compound  symmetry  case  functional  remark  result
Zr2Rh in contact with AlP(001)  -  -  ML-DFT (r2SCAN)  -  interfacial energy -0.09 J m-2
orthorhombic FeTeSe  P212121, orthorhombic  neutral Se vacancy, Se-rich regime  ML-r2SCAN+rVV10  -  defect formation enthalpy ΔH_f 2.02 eV
crystalline Hf3TaN4 on amorphous HfO2  -  -  ML-DFT (r2SCAN)  a learned potential made the glass  unrelaxed W_ad 1.41 J m-2
amorphous Ta48La28Ir24 oxide  -  -  ML-r2SCAN+rVV10  a learned potential made the glass  modulus of elasticity in tension 84 GPa